Surrogate-model predictions

surrogate r²SCAN+rVV10 gives the W(110)–LaPO<sub>4</sub>(001) interface (remark: this method failed a lab check: a work of adhesion's change between two substrates) a W<sub>sep</sub> of 1.12 J m-2.
surrogate r²SCAN+rVV10 predicts that Nb<sub>5</sub>Si<sub>3</sub>(110) on top of Hf<sub>3</sub>Ge<sub>2</sub>(110) has a W<sub>sep</sub> of 3.9 J m-2.
surrogate r²SCAN+rVV10 predicts that NiSb<sub>2</sub>(101) on top of MgSe<sub>2</sub>(110) (remark: this method failed a lab check: work of separation) has a W<sub>sep</sub> of 0.71 J m-2.
surrogate r²SCAN+rVV10 gives La<sub>10</sub>Si<sub>8</sub>O<sub>3</sub>(10-10) on top of FeSe<sub>2</sub>(010) (remark: this method failed a lab check: work of separation) a W<sub>sep</sub> of 1.88 J m-2.
surrogate r²SCAN+rVV10 gives Nb(111) on top of NbRh<sub>3</sub>(111) a W<sub>sep</sub> of 4.34 J m-2.
surrogate r²SCAN+rVV10 gives NdTe(100) on top of YSe(100) a W<sub>sep</sub> of 0.62 J m-2.
surrogate r²SCAN+rVV10 gives Cd(0001) on top of Zr<sub>5</sub>Si<sub>3</sub>(0001) a W<sub>sep</sub> of 2.34 J m-2.
surrogate r²SCAN+rVV10 predicts that TaN(10-11) [P-62m] on top of MgSc<sub>2</sub>S<sub>4</sub>(100) (remark: this method failed a lab check: work of separation) has a W<sub>sep</sub> of 1.69 J m-2.
surrogate r²SCAN+rVV10 gives P-3m1 Ba3MgNb2O9(01-11) on Pm-3m Mg3NF3(100) a W<sub>sep</sub> of 2.9 J m-2.
surrogate r²SCAN+rVV10 gives Zr<sub>2</sub>Se(100) on top of Ba<sub>2</sub>ZrO<sub>4</sub>(110) (remark: this method failed a lab check: work of separation) a W<sub>sep</sub> of 1.03 J m-2.
surrogate r²SCAN+rVV10 predicts that Be(10-11) on top of BaSnO<sub>3</sub>(100) (remark: this method failed a lab check: work of separation) has a W<sub>sep</sub> of 2.58 J m-2.
surrogate r²SCAN+rVV10 gives LiPb(10-11) on top of ZrSi(001) a W<sub>sep</sub> of 1.68 J m-2.
surrogate r²SCAN+rVV10 gives P6422 TaSi2(0001) on P-31m PbSb2O6(11-20) (remark: this method failed a lab check: work of separation) a W<sub>sep</sub> of 2.72 J m-2.
surrogate r²SCAN+rVV10 gives Mo<sub>2</sub>B(101) on top of Ca(100) a W<sub>sep</sub> of 2.2 J m-2.
surrogate r²SCAN+rVV10 predicts that Ta<sub>2</sub>GaC(0001) on top of YPt<sub>2</sub>(111) has a W<sub>sep</sub> of 5.01 J m-2.
surrogate r²SCAN+rVV10 predicts that Pm-3m BaNbO3(110) on Pm-3m SmRh(110) has a W<sub>sep</sub> of 1.88 J m-2.
surrogate r²SCAN+rVV10 gives Pnma Ni2Ge(001) on Fd-3m YNi2(100) a W<sub>sep</sub> of 3.65 J m-2.
surrogate r²SCAN+rVV10 predicts that YNiBi(110) on top of tetragonal HfO<sub>2</sub>(101) has a W<sub>sep</sub> of 1.42 J m-2.
surrogate r²SCAN+rVV10 predicts that CuAl<sub>2</sub>(211) on top of Ca<sub>2</sub>SnO<sub>4</sub>(010) (remark: this method failed a lab check: work of separation) has a W<sub>sep</sub> of 2.2 J m-2.
surrogate r²SCAN+rVV10 predicts that Pm-3m BaSnO3(110) on R-3m SrZrN2(10-14) has a W<sub>sep</sub> of 1.46 J m-2.
surrogate r²SCAN+rVV10 predicts that Be(0001) on top of NaYS<sub>2</sub>(10-14) (remark: this method failed a lab check: work of separation) has a W<sub>sep</sub> of 0.67 J m-2.
surrogate r²SCAN+rVV10 predicts that Nb<sub>3</sub>Te<sub>4</sub>(10-10) on top of Nb<sub>5</sub>Te<sub>4</sub>(100) has a W<sub>sep</sub> of 1.17 J m-2.
surrogate r²SCAN+rVV10 predicts that Ti<sub>2</sub>AlC(0001) on top of V(100) has a W<sub>sep</sub> of 3.92 J m-2.
surrogate r²SCAN+rVV10 gives Fm-3m Li2Se(111) on R-3c Al2O3(0001) a W<sub>sep</sub> of 1.39 J m-2.
surrogate r²SCAN+rVV10 gives Pd(100) on top of BAs(100) (remark: this method failed a lab check: work of separation) a W<sub>sep</sub> of 3.6 J m-2.
surrogate r²SCAN+rVV10 gives Fm-3m YSe(100) on Immm LiC(011) (remark: this method failed a lab check: work of separation) a W<sub>sep</sub> of 0.72 J m-2.
surrogate r²SCAN+rVV10 gives the CoAl(110)–IrSi(011) interface (remark: this method has passed no lab check, and failed one on pairs that react) a W<sub>sep</sub> of 3.43 J m-2.
surrogate r²SCAN+rVV10 predicts that hexagonal MoS<sub>2</sub>(0001) on top of Li<sub>3</sub>P(10-10) has a W<sub>sep</sub> of 0.33 J m-2.
surrogate r²SCAN+rVV10 gives IrGe<sub>4</sub>(10-10) on top of Ba<sub>3</sub>P<sub>4</sub>(010) (remark: this method failed a lab check: work of separation) a W<sub>sep</sub> of 1.39 J m-2.
surrogate r²SCAN+rVV10 predicts that Re(0001) on top of Cu<sub>3</sub>Sn(100) has a W<sub>sep</sub> of 3.99 J m-2.
surrogate r²SCAN+rVV10 predicts that TaTe<sub>2</sub>(20-1) on top of CrSb(0001) has a W<sub>sep</sub> of 1.11 J m-2.
surrogate r²SCAN+rVV10 predicts that Nb(110) on top of ZrAl<sub>3</sub>(101) has a W<sub>sep</sub> of 3.6 J m-2.